Estimated by a model fitted to DFT

Formula & Symmetry & Case & Theory & Remark & Result \\
\hline
bulk 2H-WSe2 & - & substitutional strontium on the tungsten sublattice beside a molybdenum atom occupying a tungsten site & ML-predicted HSE06 & shallow levels aren't counted & -2/-3 thermodynamic level (from VBM) 1.17 eV \\
SiGe, ordered as zinc blende (the real alloy is random) & - & In substituting for Ge next to a S atom occupying a Si site & ML-estimated HSE06 & - & association energy for In_Ge(-1) + S_Si(+2) → In_Ge–S_Si(+1) 1.25 eV \\
zinc-blende GaSb & - & Sr(i) carrying total charge +2 & surrogate r2SCAN & - & hopping barrier for long-range diffusion 1.33 eV \\
ZnS & - & Ni_Zn bound to a nearest-neighbour Zn vacancy carrying total charge -3, zinc-blende & estimated r2SCAN & - & migration barrier 1.24 eV \\
bulk 2H-MoS2 & - & first-neighbour pair formed by a vacant Mo site and the As_S substitutional defect & ML-estimated HSE06 & - & pair binding energy (As_S(0) + v_Mo(-1) → As_S–v_Mo(-1)) 1.56 eV \\
diamond & - & As_C substitution next to an O interstitial & ML-estimated HSE06 & shallow levels aren't counted & (+1/-1) level measured from the valence band maximum 2.69 eV \\
ZrO2 & - & substitutional Te on the O sublattice diffusing with a O vacancy in charge state +2, monoclinic & estimated HSE06 & - & activation energy for migration 2.71 eV \\
4H-SiC & - & nearest-neighbor pair of interstitial Fe and substitutional P on the Si sublattice & ML-estimated HSE06 & shallow levels aren't counted & +2/+1 thermodynamic level (from VBM) 1.54 eV \\
wurtzite AlN & - & Ge replacing an Al atom next to Sn substituting for Al & ML-HSE06 & - & binding energy of the complex formed via Ge_Al(+1) + Sn_Al(-1) → Ge_Al–Sn_Al(0) 0.68 eV \\
α-Al2O3 & - & Si on Al's site next to interstitial Cr & estimated HSE06 & shallow levels aren't counted & +2/+1 level, VBM-referenced 4.69 eV \\
rutile GeO2 & - & complex of Zr substituting for Ge and a Mn_i interstitial & ML-estimated HSE06 & - & equilibrium binding energy at the conduction band's bottom 0.29 eV \\
wurtzite BeO & - & calcium replacing a beryllium atom paired with an extra, interstitial lithium atom & ML-predicted HSE06 & - & binding energy (attraction positive) for Ca_Be(+1) + Li_i(+1) → Ca_Be–Li_i(+2) -0.27 eV \\
hexagonal BN & - & complex of C replacing a N atom and In substituting for B & ML-predicted HSE06 & shallow levels aren't counted & +1/0 transition level relative to the CBM (downward) 4.56 eV \\
β-Si3N4 & - & Ga_N-Y_Si complex & ML-estimated HSE06 & shallow levels aren't counted & ε(+3/+1) above the valence band maximum 1.17 eV \\
hexagonal GaN & - & Ca_Ga-Cl_N pair & estimated HSE06 & - & fixed-charge binding energy for Ca_Ga(-1) + Cl_N(+2) → Ca_Ga–Cl_N(+1) 1.3 eV \\
HfZrO4 & Pc & Ti-on-Hf substitution and a single Mn interstitial side by side, an ordered alloy & ML-predicted HSE06 & shallow levels aren't counted & +4/+3 thermodynamic level (from VBM) 1.44 eV \\
Si2N2O & Cmc21 & complex of O on the N site and an extra, interstitial Ni atom & ML-estimated HSE06 & shallow levels aren't counted & +2/+1 level, VBM-referenced 0.79 eV \\
zinc-blende ZnSe & - & mobile interstitial Co, q = 0 & ML-predicted r2SCAN & - & migration barrier 0.29 eV \\
alpha-Ge & - & Re at a site normally held by Ge with Bi occupying one Ge site as its nearest neighbour & ML-HSE06 & - & complex binding energy, Bi_Ge(+1) + Re_Ge(0) → Bi_Ge–Re_Ge(+1) 0.43 eV \\
silicon & - & -2 state of Zn_Si bound to a nearest-neighbour Si vacancy & ML-HSE06 & - & migration barrier 1.5 eV \\
zinc-blende BAs & - & Sc replacing a B atom next to Sr replacing a B atom & ML-HSE06 & - & binding energy (positive if they attract) (Sc_B(0) + Sr_B(+1) → Sc_B–Sr_B(+1)) 0.48 eV \\
InGaZnO4 & P2/m & Ta on Zn's site next to interstitial vanadium (V, which isn't a vacancy), an ordered alloy & estimated hybrid DFT (HSE06) & - & binding energy (positive if they attract) (Ta_Zn(+3) + vanadium_i(+2) → Ta_Zn–vanadium_i(+5)) -1.47 eV \\
tetragonal rutile SnO2 & - & one W atom in place of a host Sn atom with the In-on-Sn substitution as its nearest neighbour & estimated HSE06 & - & fixed-charge binding energy (q = +1) 1.11 eV \\
tetragonal SnO & - & P on the Sn site next to a Te_O substitution & estimated HSE06 & shallow levels aren't counted & transition level above valence band (+1/-1) 0.5 eV \\
zinc-blende InP & - & substitutional Ga on the P site and Sn substituting for In side by side & ML-estimated HSE06 & - & binding energy of the complex formed via Ga_P(-2) + Sn_In(+1) → Ga_P–Sn_In(-1) 1 eV \\
TiO2 & P42/mnm & Pd on interstitial sites in the +3 charge state, rutile & ML-predicted r2SCAN & - & migration barrier 1.01 eV \\
zinc-blende AlAs & - & nearest-neighbour configuration of one F atom in an interstitial position and Be substituting for Al & ML-HSE06 & - & binding energy (positive if they attract) (Fermi level at the conduction band's bottom) -0.41 eV \\
bixbyite Sc2O3 & - & P at an O site paired with a vacant O site & surrogate HSE06 & - & binding energy at E_F = the conduction band's bottom 0.16 eV \\
monoclinic HfO2 & - & nearest-neighbour configuration of one La atom in place of a host Hf atom and one Na atom in an interstitial position & ML-HSE06 & shallow levels aren't counted & depth of the +2/+1 level below the CBM 5.49 eV \\
wurtzite ZnO & - & Y-on-Zn substitution paired with the C-on-O substitution at nearest-neighbour distance & ML-predicted HSE06 & - & binding energy (positive if they attract) (C_O(+4) + Y_Zn(+1) → C_O–Y_Zn(+5)) -1.38 eV \\
CdTe & F-43m & Re(Cd) diffusing via V(Cd), q = -2, zinc-blende & ML-predicted r2SCAN & - & long-range migration barrier 1.58 eV \\
hafnon, HfSiO4 & - & O on Si's site next to Ta on Hf's site & estimated HSE06 & - & binding energy associated with O_Si(-2) + Ta_Hf(0) → O_Si–Ta_Hf(-2) 1.45 eV \\